Surrogate-model predictions

[surrogate HSE06] monoclinic ZrO2, Be-Ge pair (Be_Zr–Ge_Zr): binding energy (positive if they attract) (Be_Zr(0) + Ge_Zr(0) → Be_Zr–Ge_Zr(0)) = 0.79 eV